Machine-learning estimates, not calculations

| formula | space group | system | functional | migration barrier [eV] |
|---|---|---|---|---|
| bixbyite Sc<sub>2</sub>O<sub>3</sub> | Ia-3 | interstitial Sn (Sn<sub>i</sub>) diffusion, 4+ charge state | ML-estimated HSE06 | 2.14 |
| zinc-blende CdTe | F-43m | interstitial N (N<sub>i</sub>) diffusion, neutral charge state | estimated HSE06 | 0.91 |
| monoclinic HfO<sub>2</sub> | P2<sub>1</sub>/c | interstitial W (W<sub>i</sub>) diffusion, 6+ charge state | ML-r²SCAN | 2.44 |
| 4H-SiC | P6<sub>3</sub>mc | interstitial Mn (Mn<sub>i</sub>) diffusion, neutral charge state | estimated r²SCAN | 2.28 |